At the ML-r2SCAN+rVV10 with HSE06 band edges level, monolayer MoSSe (Se side down) on Ni(111) (remark: this method failed a lab check) shows an electron Schottky barrier of 0.92 eV.

According to ML-r2SCAN+rVV10 with HSE06 band edges, single-layer α-In$_{2}$Se$_{3}$ (tetrahedral In down) contacted by TiS$_{2}$ (remark: this method failed a lab check) has an electron Schottky barrier of 1.35 eV.

According to ML-r2SCAN+rVV10 with HSE06 band edges, monolayer SnSe2 on Al(100) (remark: this method failed a lab check) has an electron Schottky barrier of 0.29 eV.

At the ML-r2SCAN+rVV10 with HSE06 band edges level, single-layer MoTe$_{2}$ contacted by Nb$_{2}$CS$_{2}$ (remark: this method failed a lab check) shows an electron Schottky barrier of 1.39 eV.

At the ML-r2SCAN+rVV10 with HSE06 band edges level, monolayer BiOCl on Zn(10-10) (remark: this method failed a lab check) shows an electron Schottky barrier of -0.22 eV.

At the ML-r2SCAN+rVV10 with HSE06 band edges level, monolayer MoSe2 on Zn(0001) (remark: this method failed a lab check) shows an electron Schottky barrier of 0.57 eV.

At the ML-r2SCAN+rVV10 with HSE06 band edges level, single-layer GeS contacted by AuAl$_{2}$(111) (remark: this method failed a lab check) shows an electron Schottky barrier of 0.96 eV.

According to ML-r2SCAN+rVV10 with HSE06 band edges, single-layer SnSe contacted by Sc(0001) (remark: this method failed a lab check) has an electron Schottky barrier of 0.74 eV.